A fitted model's guesses (not first-principles results)

Task: estimate the ML-r2SCAN with HSE06 band edges result for ErS on AlN(000-1) (remark: this method failed a lab check; 4f levels left out).
Answer: Schottky barrier to the valence band 3.38 eV

Task: estimate the ML-r2SCAN with HSE06 band edges result for SiGe(110) with a Rh overlayer (remark: this method failed a lab check).
Answer: Schottky barrier to the valence band 0.22 eV

Q: What does ML-r2SCAN with HSE06 band edges give for Hf5Si3 on Si(001), with segregated Pt (remark: this method failed a lab check)?
A: The Schottky barrier to the valence band is 0.68 eV.

Task: estimate the ML-r2SCAN with HSE06 band edges result for Si(111) with an YRh$_{2}$ overlayer, with Er segregation (remark: this method failed a lab check; 4f levels left out).
Answer: Schottky barrier to the valence band 0.66 eV

Task: estimate the ML-r2SCAN with HSE06 band edges result for Ga$_{2}$AsSb(001) with a Ti$_{2}$Pd overlayer (remark: this method failed a lab check).
Answer: Schottky barrier to the valence band 0.34 eV

Task: estimate the ML-r2SCAN with HSE06 band edges result for CdZnTe$_{2}$(110) with an IrGe overlayer (remark: this method failed a lab check).
Answer: Schottky barrier to the valence band 0.80 eV

Q: What does ML-r2SCAN with HSE06 band edges give for ZrNi on AlGaAs2(001) (remark: this method failed a lab check)?
A: The Schottky barrier to the valence band is 0.97 eV.

Task: estimate the ML-r2SCAN with HSE06 band edges result for β-Ga$_{2}$O$_{3}$(001) with a CrSi overlayer (remark: this method failed a lab check).
Answer: Schottky barrier to the valence band 3.82 eV

Q: What does ML-r2SCAN with HSE06 band edges give for SiGe(110) with a TaNi$_{2}$ overlayer (remark: this method failed a lab check)?
A: The Schottky barrier to the valence band is 0.37 eV.

Task: estimate the ML-r2SCAN with HSE06 band edges result for AlGaAs$_{2}$(001) with a LaZn overlayer (remark: this method failed a lab check).
Answer: Schottky barrier to the valence band 1.22 eV

Q: What does ML-r2SCAN with HSE06 band edges give for Si(110) with a TaNi$_{2}$Ga overlayer, with Sc segregation (remark: this method failed a lab check)?
A: The Schottky barrier to the valence band is 0.77 eV.

Task: estimate the ML-r2SCAN with HSE06 band edges result for RuB2 on AlGaAs2(001) (remark: this method failed a lab check).
Answer: Schottky barrier to the valence band 0.88 eV

Task: estimate the ML-r2SCAN with HSE06 band edges result for 3C-SiC(001) with a LaZn overlayer (remark: this method failed a lab check).
Answer: Schottky barrier to the valence band 1.76 eV

Q: What does ML-r2SCAN with HSE06 band edges give for AlN(000$\bar{1}$) with a ScPt overlayer (remark: this method failed a lab check)?
A: The Schottky barrier to the valence band is 3.39 eV.

Task: estimate the ML-r2SCAN with HSE06 band edges result for AlN(0001) with a NiP$_{3}$ overlayer (remark: this method failed a lab check).
Answer: Schottky barrier to the valence band 3.49 eV

Task: estimate the ML-r2SCAN with HSE06 band edges result for H-terminated diamond(110) with a ReO$_{3}$ overlayer (remark: this method failed a lab check).
Answer: Schottky barrier to the valence band 0.43 eV